Estimates, from a fitted model

Columns: ML-estimated bulk modulus [gigapascals]; ML-estimated ΔH_f [eV/atom]; ML-estimated Debye temperature θ_D [K]
ZrCr3Cl13: 16, -1.6, 220
Ni4Sb8.31Sn3.69: 74, -0.24, 240
Cs3In3Pb2Au6: 37, -0.32, 120
TbIO: 41, -3.0, 200
CaFeAsCl: 52, -1.3, 280
Nb2RhN (space group P63/mmc): 260, -0.79, 420
Na0.6Cs0.4O1.87: 23, -1.0, 220
Mo3Pb7: 64, 0.19, 150
Cr1.88Ni0.12AlC: 150, -0.19, 630
CsEuFe4Sn4: 49, -0.21, 210
RuP6: 130, -0.40, 600
CsBr3: 7.3, -1.1, 99
Mg2.99Y0.01Sb0.6Bi1.4: 40, -0.38, 180
La2Mg: 30, -0.10, 170
CaCuSn: 58, -0.45, 290
NaYTe2: 31, -1.5, 210
RbRh2F7 (space group No. 15): 55, -2.1, 290
Fe1.75Mg0.25SiS4: 70, -0.75, 360
AlInO3: 210, -2.7, 610
CeVAs3: 100, -0.9, 280
Lu0.6Ga1.4S3 (space group Cc): 53, -1.4, 280
Ge2V (space group No. 180): 140, -0.17, 500
Cs3InCl6: 14, -2.0, 130
Na4Mn3As4O15: 70, -1.9, 410
CsCrP2O7: 55, -2.5, 410
Al5AsC3SeN2: 130, -0.68, 570
Cu1.18Cd0.415Mn0.415As0.99: 80, -0.15, 220
Ge2S2Te: 17, -0.32, 180
K2EuZnO5: 63, -2.0, 290
CrH2SeO5: 45, -1.3, 410
Mg(BrO3)2 (magnesium bromate): 21, -0.62, 280
Fe1.9Mg0.1SiO4: 140, -2.2, 520